Approximate values: calculated results with some random noise added.

At the approximate PBE0 level, the E_b (isolated defects minus complex) for (Mg(Si)–F(i))[3-] formed from Mg(Si)[2-] + F(i)[-] for Mg on Si's site next to interstitial F in alpha-quartz SiO2 (P3221) (remark: Mg_Si–F_i(-3) may not be converged; Mg_Si–F_i can rearrange into a lower defect; F_i can rearrange into a lower defect) is -1.2 eV.
Based on approximate PBE0, the E_b (isolated defects minus complex) for (Li(Zn)–N(O))[2+] formed from Li(Zn)[-] + N(O)[3+] for the N(O)-Li(Zn) complex in wurtzite ZnO (remark: the host may rearrange around Li_Zn–N_O(+2); Li_Zn probably holds its hole too weakly here; the host may rearrange around N_O(+3)) is estimated at 2.16 eV.
The predicted E_b (isolated defects minus complex) for (V(Si)–Li(i))[0] formed from V(Si)[-] + Li(i)[+] for the Li(i)-V(Si) complex in quartz (SiO2) (#154) (remark: the host may rearrange around v_Si–Li_i(0)), using approximate r²SCAN, is 3.04 eV.
If approximate PBE0 is used for S on O's site next to interstitial O in α-quartz SiO2 (P3221), the resulting E_b (isolated defects minus complex) for (S(O)–O(i))[0] formed from S(O)[0] + O(i)[0] is 3.01 eV.
For reference, the approximate HSE06 E_b (isolated defects minus complex) for Fermi energy at the valence band edge for the H(i)-Al(Ge) complex in rutile GeO2 (#136) is 0.26 eV.
What does approximate r²SCAN give for the E_b (isolated defects minus complex) for (Hf(In)–Ti(In))[2+] formed from Hf(In)[+] + Ti(In)[+] of the Ti(In)-Hf(In) complex in bixbyite In2O3? about 0.0 eV.
The E_b (isolated defects minus complex) for Fermi energy at the valence band edge that approximate HSE06 assigns to the H(i)-Be(B) complex in hexagonal BN is 1.2 eV.
Density functional theory with approximate HSE06 puts the E_b (isolated defects minus complex) for Fermi energy at the valence band edge for the F(i)-F(i) complex in InGaZnO4 (#10, an ordered alloy) (remark: F_i can rearrange into a lower defect) at 1.51 eV.
At the approximate r²SCAN level, the E_b (isolated defects minus complex) for (As(Si)–C(Si))[-] formed from As(Si)[-] + C(Si)[0] for As on Si's site next to C on Si's site in alpha-quartz SiO2 (P3221) (remark: the host may rearrange around As_Si–C_Si(-1)) is 1.24 eV.
The entry for the Sn(In)-Ga(In) complex in bixbyite In2O3 records the approximate r²SCAN E_b (isolated defects minus complex) for (Ga(In)–Sn(In))[+] formed from Ga(In)[0] + Sn(In)[+] as about -0.2 eV.
With approximate HSE06, the E_b (isolated defects minus complex) for Fermi energy at the conduction band edge for Sc on Hf's site next to Zr on Hf's site in HfO2 (Pca21) is about -0.59 eV.
Evaluating the E_b (isolated defects minus complex) for (Si(Ge)–V(Ge))[0] formed from Si(Ge)[0] + V(Ge)[0] for the V(Ge)-Si(Ge) complex in alpha-quartz GeO2 (remark: Si_Ge–v_Ge(0) has rearranged away from the named sites; the host may rearrange around Si_Ge–v_Ge(0); Si_Ge–v_Ge can rearrange into a lower defect; v_Ge can rearrange into a lower defect) with approximate HSE06 gives 0.37 eV.
The E_b (isolated defects minus complex) for (Nb(Ti)–V(Ti))[3-] formed from Nb(Ti)[+] + V(Ti)[4-] that approximate r²SCAN assigns to Nb on Ti's site next to a vacancy of Ti in anatase TiO2 (I41/amd) is 0.43 eV.
